Estimated by a model fitted to DFT

germanium, complex of sulfur on the germanium site and a lithium atom at an interstitial site by ML-HSE06 (remark: shallow levels aren't counted) → +1/-1 charge-state transition energy above the VBM 0.73 eV
C in Fd-3m, first-neighbour pair formed by Pd on the C sublattice and one B atom in place of a host C atom by ML-estimated HSE06 (remark: shallow levels aren't counted) → transition level for -1/-2 relative to the VBM 4.32 eV
alpha-quartz SiO2 in P3221, extra H atom between lattice sites and Cu substituting for Si side by side by estimated HSE06 → binding energy for E_F pinned at mid-gap 3.65 eV
bixbyite Y2O3, C_O substitution paired with Mg replacing an Y atom by ML-predicted HSE06 → binding energy of the complex formed via C_O(-1) + Mg_Y(-1) → C_O–Mg_Y(-2) -0.12 eV
hexagonal La2O3 in P-3m1, C on La's site next to interstitial Mn by surrogate HSE06 (remark: shallow levels aren't counted) → transition level above valence band (-5/-6) 5.15 eV
rhombohedral LiTaO3, Si_int carrying total charge +4 by ML-predicted r2SCAN → kinetic barrier to long-range diffusion 2.45 eV
cubic InP in F-43m, nearest-neighbor pair of Mo replacing an In atom and substitutional F on the P sublattice by ML-predicted HSE06 → energy released by the reaction F_P(+2) + Mo_In(+1) → F_P–Mo_In(+3) 0.09 eV
ZrO2 in P21/c, migration of interstitial B, monoclinic, charge -1 by ML-predicted r2SCAN → activation energy for migration 1.72 eV
rutile GeO2, Cl_i interstitial paired with a Mn interstitial by surrogate HSE06 → charge-conserving binding energy for Cl_i(+1) + Mn_i(+4) → Cl_i–Mn_i(+5) -0.92 eV
h-BN, nearest-neighbor pair of a Co_i interstitial and a S atom occupying a N site by surrogate HSE06 → binding energy (positive if they attract) (S_N(0) + Co_i(0) → S_N–Co_i(0)) 1.68 eV
θ-Al2O3, complex of an O_Al substitution and scandium in place of one aluminum atom by estimated HSE06 → Fermi-level-dependent binding energy at the conduction band's bottom 0.79 eV
wurtzite BeO in P63mc, Ge atom occupying a Be site next to Ta in place of one Be atom by ML-predicted HSE06 → binding energy evaluated at the valence band's top -3.69 eV
zinc-blende GaP, 1NN complex of the As-on-Ga substitution with Mo at a site normally held by Ga by surrogate HSE06 (remark: shallow levels aren't counted) → charge transition level (+1/0) below the conduction band minimum 0.95 eV
monoclinic HfO2, Si substituting for Hf beside Na on the Hf site by ML-predicted HSE06 → binding energy of the +1 complex 1.44 eV
wurtzite ZnO, extra Li atom between lattice sites immediately neighbouring a single Cu interstitial by estimated HSE06 → binding energy associated with Cu_i(+2) + Li_i(+1) → Cu_i–Li_i(+3) -0.82 eV
zinc-blende SiGe, Al on Si's site next to B on Ge's site, an ordered alloy by ML-HSE06 → neutral binding energy -0.31 eV
β-Si3N4, nearest-neighbour configuration of O at an interstitial site and one Te atom in place of a host N atom by ML-estimated HSE06 (remark: shallow levels aren't counted) → thermodynamic 0/-1 level above the valence band 2.2 eV
zinc-blende GaAs, interstitial Cl next to interstitial H by ML-HSE06 → binding energy with pair and constituents neutral 1.75 eV
monoclinic Ga2O3, C_O-V_Ga complex by ML-HSE06 (remark: shallow levels aren't counted) → (+4/+3) level measured from the valence band maximum 1.6 eV
bixbyite In2O3, complex of phosphorus in place of one indium atom and yttrium substituting for indium by estimated HSE06 → binding energy (positive if they attract) (P_In(+2) + Y_In(0) → P_In–Y_In(+2)) 0.3 eV
anatase TiO2 in I41/amd, Na_Ti-Co_i complex by ML-predicted HSE06 → reaction energy gain for Na_Ti(-3) + Co_i(+3) → Na_Ti–Co_i(0) 1.37 eV
cubic BAs in F-43m, Re atom occupying a B site next to a vacant As site by estimated HSE06 (remark: shallow levels aren't counted) → thermodynamic charge transition level (0/-1) from the valence band 1.36 eV
AlN in P63mc, O_int(+2), wurtzite by ML-HSE06 → migration barrier 2.39 eV
4H-SiC, Cl_i-N_i complex by ML-HSE06 → defect-pair binding energy for Cl_i(+1) + N_i(-1) → Cl_i–N_i(0) 2.22 eV
W, vacancy-assisted Sb on W sites (with V_W), bcc by ML-predicted r2SCAN → migration barrier 2.3 eV
silicon, complex of one B atom in place of a host Si atom and a single Ag atom replacing Si at nearest-neighbour separation by surrogate HSE06 → binding energy in the neutral charge state 0.8 eV
2H-MoS2, Re_Mo-Cl_i complex by ML-predicted HSE06 → binding energy (positive if they attract) (between neutral defects) 0.66 eV
wurtzite GaN, substitutional Nb on the Ga site adjacent to one Ti atom in place of a host Ga atom by ML-predicted HSE06 → binding energy of the +2 complex -0.27 eV
rock-salt MgO, S on O's site next to interstitial Co by ML-predicted HSE06 → binding energy evaluated at mid-gap 0.24 eV
ZnS, 0 state of Sn in interstitial configuration, zinc-blende by surrogate r2SCAN → migration barrier 0.73 eV
zinc-blende GaSb, nearest-neighbor pair of substitutional La on the Ga sublattice and In substituting for Ga by ML-predicted HSE06 → binding energy of the complex formed via In_Ga(0) + La_Ga(0) → In_Ga–La_Ga(0) -0.03 eV
orthorhombic Si2N2O, interstitial Be next to interstitial Na by surrogate HSE06 (remark: shallow levels aren't counted) → thermodynamic charge transition level (+3/+1) from the valence band 2.88 eV